Rough figures, taken from calculations and perturbed at random

approximate HSE06 run on baddeleyite (ZrO₂), (Oᵢ–Oᵢ) defect complex finished: pairing energy (positive = bound) for Oᵢ⁰ + Oᵢ⁺² -> (Oᵢ–Oᵢ)⁺² = 0.05 eV
approximate HSE06 run on monoclinic HfO2 (P21/c), Si on Hf's site next to Ta on Hf's site (remark: some electrons of Si_Hf–Ta_Hf(-3) may be the host's own; some electrons of Si_Hf(-2) may be the host's own) finished: pairing energy (positive = bound) for Si_{Hf}⁻² + Ta_{Hf}⁻¹ -> (Si_{Hf}–Ta_{Hf})⁻³ = 0.23 eV
approximate HSE06 run on 4H-SiC (P63mc), C on Si's site next to N on C's site finished: pairing energy (positive = bound) for C_{Si}⁰ + N_{C}⁺¹ + 2 e⁻ -> (C_{Si}–N_{C})⁻¹ = 1.83 eV
approximate HSE06 run on wurtzite GaN, (C_{Ga}–Ca_{Ga}) defect complex finished: pairing energy (positive = bound) for C_{Ga}⁺¹ + Ca_{Ga}⁻¹ -> (C_{Ga}–Ca_{Ga})⁰ = 1.61 eV